Estimated by a model fitted to DFT

Crystal & Method & Remark & Work of separation [J/m²] \\
\hline
I41/amd YSi2(001) on Pm-3m BaSnO3(100) & ML-predicted r²SCAN+rVV10 & this method failed a lab check: work of separation & 1.5 \\
film of Hf5Te4(110) on Ni3C(11-23) & ML-predicted r²SCAN+rVV10 & - & 2.4 \\
film of Ti5Te4(110) on trigonal SiO2(10-10) & ML-predicted r²SCAN+rVV10 & this method failed a lab check: work of separation & 1.6 \\
film of DyH2(111) on trigonal SiO2(10-10) & ML-predicted r²SCAN+rVV10 & this method failed a lab check: work of separation & 2.7 \\
P63/mmc GaSe(0001) on R-3m AgScO2(01-12) & ML-predicted r²SCAN+rVV10 & - & 0.4 \\
film of Li2S(110) on CeO2(110) & ML-predicted r²SCAN+rVV10 & - & 1.6 \\
film of Cr3C(011) on YB4(110) & ML-predicted r²SCAN+rVV10 & - & 4.7 \\
film of orthorhombic CsPbBr3(010) on LaSF(001) & ML-predicted r²SCAN+rVV10 & - & 0.6 \\
film of LaTe(100) on Nb2AlC(0001) & ML-predicted r²SCAN+rVV10 & - & 2.1 \\
P213 PdGa(111) on P213 RhSi(111) & ML-predicted r²SCAN+rVV10 & - & 3.9 \\
film of Ta2C(10-10) on Ba2ZnBi2(010) & ML-predicted r²SCAN+rVV10 & this method failed a lab check: work of separation & 1.5 \\
film of β-W(100) on Mg(0001) & ML-predicted r²SCAN+rVV10 & - & 2.9 \\
Fe(110)/HfO2(111) (baddeleyite structure) interface & ML-predicted r²SCAN+rVV10 & this method failed a lab check: a work of adhesion's change between two substrates & 1.6 \\
Fm-3m Co2MnSi(111) on I-42m Ag2BaGeS4(100) & ML-predicted r²SCAN+rVV10 & this method failed a lab check: work of separation & 2.1 \\
P63/mmc Ta2GaC(0001) on P6/mmm MgB2(10-11) & ML-predicted r²SCAN+rVV10 & - & 4.3 \\
Ni(111) on OsB2(210) (ruthenium diboride structure) & ML-predicted r²SCAN+rVV10 & this method has passed no lab check, and failed one on pairs that react & 3.8 \\
film of Zr5Al3C(0001) on Th2N2Te(101) & ML-predicted r²SCAN+rVV10 & this method failed a lab check: work of separation & 1.9 \\
film of Pd4S(100) on ScPt(110) & ML-predicted r²SCAN+rVV10 & - & 3.5 \\
film of AgI(110) on ZnSnP2(110) & ML-predicted r²SCAN+rVV10 & - & 0.6 \\
film of NbPd3(112) on KLaTe2(10-11) & ML-predicted r²SCAN+rVV10 & this method failed a lab check: work of separation & 1.2 \\
film of TiNb3O6(10-11) on SnTe(110) & ML-predicted r²SCAN+rVV10 & - & 0.7 \\
film of B13C2(01-12) on MgSiAs2(100) & ML-predicted r²SCAN+rVV10 & this method failed a lab check: work of separation & 2.9 \\
film of PrPt2(111) on Hf2Si(001) & ML-predicted r²SCAN+rVV10 & - & 3.7 \\
film of Ge4As2Te7(0001) on Ca3V2O8(100) & ML-predicted r²SCAN+rVV10 & - & 0.4 \\